Properties predicted by machine learning for real and hypothetical materials (not first-principles results)

compound & space group & case & functional & remark & result \\
\hline
Zr$_{4}$VFe$_{5}$(001) slab & P4/mmm, no. 123 & - & ML-r2SCAN & - & surface energy per unit area 2.03 J m⁻² \\
CoPd$_{4}$Pt$_{5}$(100) slab & P4/mmm, no. 123 & - & ML-r2SCAN & - & work function 4.92 eV \\
NaPO3 & P-1 & F on O's site, in the growth that favours it most & ML-r2SCAN with HSE06 band edges & further charges may be stable & formation energy ΔE$_{f}$ with the Fermi level at the center of the bandgap 1.01 eV \\
Li2Bi2Mo2SeSO16 & I-4 & - & ML-r2SCAN & - & formation energy -1.69 eV atom⁻¹ \\
Nd$_{3}$Cu$_{4}$Au$_{2}$Al$_{2}$ & Immm, no. 71 & - & ML-PBEsol & - & room-temperature resistivity 51 μΩ·cm \\
Al$_{3}$Ga$_{3}$S$_{8}$F$_{2}$ & P$\bar{3}$c1, no. 165 & - & ML-r2SCAN+rVV10 & - & estimated band-gap energy 2.38 eV \\
Na$_{4}$ICl$_{3}$ & Cmmm, no. 65 & neutral Cl vacancy, under chlorine-rich conditions & ML-r2SCAN+rVV10 & - & energy of formation 4.91 eV \\
monolayer α-In2Se3 (octahedral In down) on TiTe2 & - & - & ML-r2SCAN+rVV10 & - & unrelaxed work of separation W$_{sep}$ 0.26 J m⁻² \\